Rough figures, taken from calculations and perturbed at random

monoclinic HfO2, single In atom replacing Hf directly beside Ta substituting for Hf by approximate HSE06 -> binding energy (positive if they attract) (In_Hf(-1) + Ta_Hf(+1) → In_Hf–Ta_Hf(0)) 0.24 eV
2H-WS2 in P63/mmc, complex of Cl at a S site and Mo in place of one W atom by approximate HSE06 -> neutral complex dissociation energy 0.22 eV
silicon, Se_Si-O_i pair by approximate HSE06 -> pair binding energy at total charge +1 0.33 eV
wurtzite GaN, carbon on the gallium site paired with a missing gallium atom by approximate HSE06 -> charge-conserving binding energy for C_Ga(+1) + v_Ga(+1) → C_Ga–v_Ga(+2) 1.12 eV